Learned estimates of DFT results for materials that may not exist (not simulated directly):

With ML-r2SCAN meta-GGA, we obtain for amorphous hafnium yttrium aluminum lanthanum oxide (Hf0.35Y0.27Al0.2La0.18O1.675) (remark: a learned potential made the glass) a DC dielectric constant of 18.4.
Calculations on amorphous Se-Ta-P (32 at.% Ta and 3 at.% P, balance Se) with ML-r²SCAN+rVV10 (remark: a learned potential made the glass) yield a gravimetric density of 7.37 g/cm³.
With ML-r²SCAN+rVV10, we obtain for tin diselenide monolayer/antimony(01-12) a work of adhesion W_adh for rigid separation of 0.38 J m-2.
Calculations on the (011) facet of platinum silicide in Pnma with ML-r2SCAN meta-GGA yield an E_vac − EF of 4.99 eV.
With ML-r²SCAN+rVV10 with HSE06 band edges, we obtain for the monazite-type lanthanum phosphate (001)–iridium(001) interface an electron barrier height of 3.94 eV.
Calculations on Ti4MoC5 in R-3m with ML-r²SCAN, from the Fermi surface yield an average plasma frequency of 3.67 eV.
With ML-r2SCAN meta-GGA, we obtain for TmTa4Zn5Ni4Au in Pmc2_1 an unscreened plasma frequency of 2.41 eV.
Calculations on the (010) facet of Ba3Au2Sn3 in Cmcm with ML-DFT (PBEsol) yield a γ_surf of 0.44 J m-2.
Calculations on Al and Mg on each other's sites in Mg2Rh5AlAs2 in P4/mbm (charge: 0) with ML-r2SCAN meta-GGA yield a formation energy of a pair of neighbouring anti-site defects of 1.10 eV.
With ML-r2SCAN meta-GGA, we obtain for Ta10Ga6C in P-31m (remark: without LO-TO splitting) a top zone-centre optical mode of 530 cm^-1.
Calculations on amorphous SiO2/HfO2 with a mixed-oxide dipole layer (75% Ca, 25% Li) with ML-r2SCAN meta-GGA (remark: a learned potential made the glass; this method failed a lab check; the HfO2 is largely crystalline) yield a change in threshold voltage of -0.874 V.
With ML-r²SCAN with hybrid band edges, we obtain for the Ni0.7Sr0.3O/molybdenum diselenide monolayer insulator-semiconductor interface (remark: a learned potential made the glass; this method failed a lab check) an electron tunneling barrier of 2.15 eV.